# Approximate values from a learned model for known or invented materials (not calculations)

[ML-DFT (r2SCAN)] rhombohedral In8 N7 O1 Sr4 (R-3m): elastic constant (C44) = 55.3 GPa
[ML-DFT (r2SCAN)] triclinic In2 N1 Sr6 (P-1): hydrostatic bulk modulus = 24 GPa
[ML-DFT (r2SCAN)] ScRh3Co4 (P63/m): least unscreened plasma energy over polarisations = 3.11 eV
[ML-r2SCAN with HSE06 band edges] Cd2SeTe(001) contacted by ZrMo2 (remark: this method failed a lab check): hole barrier = 1.12 eV
[ML-r2SCAN+U] Cs7Mo3O13 (C2): largest atomic moment = 0.60 μB
[ML-r2SCAN+rVV10] tetragonal Ag2 Cu1 Pd1 V1 (P-4m2): largest atomic moment = 1.77 μB
[ML-r2SCAN+rVV10 with HSE06 band edges] R-3m KNdS2(0001) on R-3c Al2O3(0001), fit 3 (remark: 4f levels left out): conduction offset (film less substrate) = -2.90 eV
[ML-DFT (r2SCAN)] MgHfRh6 (P4/mmm): width of hyperbolic range = 0.000 eV